Learned estimates of DFT results:

AlBr (F-43m) by ML-r²SCAN and r²SCAN+rVV10 -> lattice contribution to the static dielectric constant 1.5
La$_5$Ge$_3$P (P6$_3$/mcm) by ML-r²SCAN -> C$_{33}$ 92 GPa
perovskite GdRhO$_3$ by ML-r²SCAN -> position of the strongest infrared absorption band 519 1/cm
C20H18FeO (P21) by ML-r²SCAN+rVV10 shifted to the HSE06 gap -> static electronic birefringence 0.13